Approximate values: calculated results with some random noise added.

The approximate HSE E_bind for neutral pair from neutral constituents (> 0 is attractive) for W(In)–V(Zn) in InGaZnO₄ (P2/m, ordered arrangement of the alloy atoms) (remark: the host may rearrange around v_Zn(0)) is about 4.73 eV.
Using approximate HSE, we find that the E_bind for neutral pair from neutral constituents (> 0 is attractive) for C on O's site next to C on O's site in monoclinic ZrO2 (P21/c) (remark: a level of C_O–C_O may be missing) is about 4.9 eV.
The approximate HSE prediction for the E_bind for neutral pair from neutral constituents (> 0 is attractive) of As(Si)–As(Si) in α-quartz SiO₂ (P3₂21) (remark: the host may rearrange around As_Si–As_Si(0)) is about 2.48 eV.
Checked the approximate HSE E_bind for neutral pair from neutral constituents (> 0 is attractive) for Sr(La)–V(O) in A-La₂O₃ and got 3.87 eV.
The E_bind for neutral pair from neutral constituents (> 0 is attractive) obtained with approximate HSE for Mg(Si)–O(C) in 4H-SiC is about 6.05 eV.
If approximate HSE is used for Ga(Zr)–Sr(Zr) in monoclinic ZrO₂ (remark: the host may rearrange around Ga_Zr–Sr_Zr(0); the host may rearrange around Sr_Zr(0)), the resulting E_bind for neutral pair from neutral constituents (> 0 is attractive) is about 0.65 eV.
With approximate HSE, the E_bind for neutral pair from neutral constituents (> 0 is attractive) for Ag on Zn's site next to Si on Zn's site in wurtzite ZnO (P63mc) is 2.6 eV.
The value we adopt for the approximate HSE E_bind for neutral pair from neutral constituents (> 0 is attractive) of B(Si)–In(Si) in diamond cubic Si (Fd-3m) is about 0.5 eV.
Within approximate HSE, the E_bind for neutral pair from neutral constituents (> 0 is attractive) for F on O's site next to interstitial H in wurtzite BeO (P63mc) comes to about 5.4 eV.
Q: What is the approximate HSE E_bind for neutral pair from neutral constituents (> 0 is attractive) for Si(Ga)–V(O) in monoclinic Ga₂O₃? A: -1.0 eV.
Applied to In on Cd's site next to a vacancy of Te in zinc-blende CdTe (F-43m), approximate HSE gives the E_bind for neutral pair from neutral constituents (> 0 is attractive) as 0.62 eV.
Entry for Ca(Hf)–W(Hf) in baddeleyite-type HfO₂ (remark: the host may rearrange around Ca_Hf(0)): approximate HSE E_bind for neutral pair from neutral constituents (> 0 is attractive) = about 5.5 eV.
When Mg(Ga)–Sn(Ga) in zinc-blende GaAs (F-43m) is treated with approximate HSE, the E_bind for neutral pair from neutral constituents (> 0 is attractive) is about 1.64 eV.
At the approximate HSE level, the E_bind for neutral pair from neutral constituents (> 0 is attractive) for N(O)–V(O) in cubic Sc₂O₃ is 2.74 eV.
